Surrogate-model predictions for known or invented materials (not simulated directly)

Calculations on the (101) facet of Ag2YAlTe4 in I-42m with ML-r²SCAN+rVV10 yield a predicted electronic band gap of the surface of 1.20 eV. Calculations on K2Cu2SnO4 in C2/c with ML-r²SCAN yield a vibrational contribution to the free energy at 600 K of -105 meV per atom.